Surrogate-model predictions

According to ML-predicted r2SCAN+rVV10, HfW$_{2}$(111) on a NbAu$_{2}$(10-10) substrate has an ideal work of separation of 5.8 J/m^2.
According to ML-predicted r2SCAN+rVV10, I4/mcm Pt3Ge(112) on Pm-3m ScPt3(110) has an ideal work of separation of 3.8 J/m^2.
At the ML-predicted r2SCAN+rVV10 level, aluminum diboride (10-12) on a Ca$_{4}$P$_{2}$O(101) substrate (remark: this method failed a lab check: work of separation) shows an ideal work of separation of 1.2 J/m^2.
At the ML-predicted r2SCAN+rVV10 level, copper disulfide (100) on a gallium arsenide (100) substrate (remark: this method failed a lab check: work of separation) shows an ideal work of separation of 1.2 J/m^2.
According to ML-predicted r2SCAN+rVV10, niobium diselenide (0001) on an InSiTe$_{3}$(0001) substrate (remark: this method failed a lab check: work of separation) has an ideal work of separation of 0.3 J/m^2.
According to ML-predicted r2SCAN+rVV10, Ti$_{2}$AlC(0001) on a CZTS(100) substrate (remark: this method failed a lab check: work of separation) has an ideal work of separation of 3.3 J/m^2.
At the ML-predicted r2SCAN+rVV10 level, sodium lutetium sulfide (0001) on a lead iodide (0001) substrate shows an ideal work of separation of 0.2 J/m^2.
At the ML-predicted r2SCAN+rVV10 level, P42/mnm MoO2(100) on P4/mbm Hf3Ge2(100) shows an ideal work of separation of 2.7 J/m^2.